ML estimates for materials that may not exist

ML-DFT-r2SCAN run on tetragonal La2CoCu4Ge3 in P-4m2 finished: largest principal value of ω_p = 3.28 eV
ML-DFT-r2SCAN run on SrLaZr3P4 in P21/c finished: largest principal value of ω_p = 2.47 eV
ML-DFT-r2SCAN run on Co2PtAuTa2 in P-6m2 finished: largest principal value of ω_p = 2.81 eV
ML-DFT-r2SCAN run on tetragonal Sc9MgIn2 in P4/mmm finished: largest principal value of ω_p = 2.45 eV
ML-DFT-r2SCAN run on SrAgGa3 in I4mm finished: largest principal value of ω_p = 6.26 eV
ML-DFT-r2SCAN run on orthorhombic Mg6AgAu5 in Cmmm finished: largest principal value of ω_p = 8.09 eV
ML-DFT-r2SCAN run on hexagonal Ni2AsSe in P-6m2 finished: largest principal value of ω_p = 5.62 eV
ML-DFT-r2SCAN run on hexagonal La5Si3Sb in P6_3/mcm finished: largest principal value of ω_p = 0.58 eV
ML-DFT-r2SCAN run on KRb7Na6F20 in I4/mmm finished: largest principal value of ω_p = 0.56 eV
ML-DFT-r2SCAN run on monoclinic La3Pt4Au7 in C2/m finished: largest principal value of ω_p = 3.71 eV
ML-DFT-r2SCAN run on tetragonal Sc4TaCo5 in P4/mmm finished: largest principal value of ω_p = 3.75 eV
ML-DFT-r2SCAN run on orthorhombic BaLa14Au in Amm2 finished: largest principal value of ω_p = 1.89 eV
ML-r2SCAN+rVV10 run on monoclinic TiSnSe4 in P2/m finished: largest principal value of ω_p = 2.04 eV
ML-DFT-r2SCAN run on monoclinic Au2SnSb in Pm finished: largest principal value of ω_p = 8.12 eV
ML-DFT-r2SCAN run on orthorhombic La2Pd2Ga in Amm2 finished: largest principal value of ω_p = 3.61 eV
ML-r2SCAN+rVV10 run on In3Al in Cmcm finished: largest principal value of ω_p = 8.90 eV